ML estimates

Within ML-DFT-r2SCAN, Ba4InBi (space group C2/c) is found to have a DOS at EF of 0.401 per eV per atom.
SnRh2 (space group I4/mmm, #139) was studied in ML-DFT-r2SCAN, where its DOS at EF equals 0.677 per eV per atom.
Within ML-DFT-r2SCAN, AuCuBa (space group P63/mmc, #194) is found to have a DOS at EF of 0.329 per eV per atom.
Al5CuAu4 (space group P4/mmm, #123) was studied in ML-DFT-r2SCAN, where its DOS at EF equals 0.229 per eV per atom.
Within ML-DFT-r2SCAN, Zn2Ni4AgMg (space group R-3m, #166) is found to have a DOS at EF of 0.489 per eV per atom.
Within ML-DFT-r2SCAN, VMn6TiSb24 (space group P4/mmm, #123) is found to have a DOS at EF of 0.371 per eV per atom.
Within ML-DFT-r2SCAN, Mg7Ti3O2 (space group P4/nmm) is found to have a DOS at EF of 0.338 per eV per atom.
Within ML-DFT-r2SCAN, Ga3Ti2CoZr2Hf (space group P-3, #147) is found to have a DOS at EF of 0.74 per eV per atom.
Within ML-DFT-r2SCAN, Au2Fe2Sc2O (space group Cm, #8) is found to have a DOS at EF of 0.447 per eV per atom.
Al3ZnV12 (space group P4/mmm, #123) was studied in ML-DFT-r2SCAN, where its DOS at EF equals 0.87 per eV per atom.
Within ML-DFT-r2SCAN, SmLi3Sb2 (space group P-3m1, #164) is found to have a DOS at EF of 0.0197 per eV per atom.
Within ML-DFT-r2SCAN, Fe15Pd2La2 (space group R-3m, #166) is found to have a DOS at EF of 0.698 per eV per atom.
Ga17PdSc (space group R3m, #160) was studied in ML-DFT-r2SCAN, where its DOS at EF equals 0.332 per eV per atom.
Within ML-DFT-r2SCAN, CuNi9Si2 (space group P4/mmm, #123) is found to have a DOS at EF of 0.73 per eV per atom.
Within ML-DFT-r2SCAN, IrRuO3 (space group P1, #1) is found to have a DOS at EF of 0.386 per eV per atom.
GaPtO2 (space group R-3m, #166) was studied in ML-DFT-r2SCAN, where its DOS at EF equals 0.101 per eV per atom.
Within ML-r²SCAN+U, Sr4ZrCo2PdS6O4 (space group Cmmm) is found to have a DOS at EF of 0.154 per eV per atom.
In4Al3 (space group C2/m) was studied in ML-DFT-r2SCAN, where its DOS at EF equals 0.408 per eV per atom.
Within ML-r²SCAN+U, NbTi3O8 (space group P2/m, #10) is found to have a DOS at EF of 0.277 per eV per atom.
CoMg5As (space group P4/mmm) was studied in ML-DFT-r2SCAN, where its DOS at EF equals 0.276 per eV per atom.
Within ML-DFT-r2SCAN, Zr5CSb3 (space group Pnma, #62) is found to have a DOS at EF of 0.577 per eV per atom.
Al5Pd4Ni (space group P4/mmm, #123) was studied in ML-DFT-r2SCAN, where its DOS at EF equals 0.321 per eV per atom.
Within ML-DFT-r2SCAN, Ca3Mg3Rh2Al (space group P-62m) is found to have a DOS at EF of 0.458 per eV per atom.
IrNi3CuCo3Sc8 (space group P2, #3) was studied in ML-DFT-r2SCAN, where its DOS at EF equals 0.467 per eV per atom.